Machine-learning estimates, not calculations

ML-predicted HSE06 predicts that the vacancy-Y pair (VHf–YHf) in monoclinic hafnium oxide (remark: shallow levels aren't counted) has a transition level ε(1-/0) measured from the VBM of 1.11 eV.